In2TeS2 (I4_1md)
functional: ML-DFT (r2SCAN)
CBM effective mass: 0.27 m₀

Nd2Sm4Br9N3 (Pnnm)
functional: ML-r2SCAN+rVV10
bulk modulus K: 43 GPa

FrCr5Se8 (C2/m), V_Se defect
functional: ML-DD-RSH-CAM
remark: further charges may be stable
transition level ε(0/-) measured from the VBM: 1.1 eV

Zr8FeCo7Cu7Ni (C2/m), (001) surface
functional: ML-DFT (r2SCAN)
energy of oxygen adsorption with the regularized-restored SCAN (r²SCAN) functional: -2.1 eV

Lu4GeC2 (R-3m)
functional: ML-DFT (PBEsol)
bulk modulus K: 90 GPa

MgMn2O4 (Cm)
functional: ML-DFT (r2SCAN)
electronic dielectric permittivity εel (r2SCAN meta-GGA): 5.3

Sr4MnSb4 (P4_2/nmc), (110) facet
functional: ML-DFT (r2SCAN)
work function: 3.6 eV

CeAlTeSe (R3m)
functional: ML-r2SCAN+rVV10
remark: without LO-TO splitting
ω_max(Γ): 313 cm⁻¹

KAg2FeO3 (P321)
functional: ML-hybrid DFT (HSE06)
high-frequency dielectric constant: 4.3

SrHfO3/KNbO3 on BiYO3(001)
functional: an ML model of a dielectric-dependent hybrid + SOC
remark: this method failed a lab check
CBO (second layer − the first layer): -3.1 eV

non-crystalline Zr0.64Al0.36O1.82
functional: ML-r2SCAN with HSE06's shift
remark: a learned potential made the glass; this method failed a lab check
predicted Tauc-plot optical bandgap: 5.3 eV

Sr16Sc8Mn7CdO48 (C2)
functional: ML-r2SCAN+U
bare plasma frequency ωpl: 0.7 eV

RbBSe3 (P2_1/c), H_i defect
functional: ML-DD-RSH-CAM
remark: further charges may be stable
transition level ε(+/0) measured from the VBM: 1.2 eV

TlC6OF5 (I4/m)
functional: ML-r2SCAN+rVV10
remark: without LO-TO splitting
ω_max(Γ): 1807 cm⁻¹

Ga2AlSb3 (I-4m2), Si_Al defect, in the growth regime where the defect forms most readily
functional: ML-r2SCAN+rVV10 with HSE06 band edges
remark: further charges may be stable
formation energy with the Fermi level at midgap: 0.8 eV

tetragonal BaO2(001) contacted by cubic ScS(100)
functional: ML-r2SCAN+rVV10 with HSE06 band edges
remark: this method failed a lab check
n-type SBH: 1.3 eV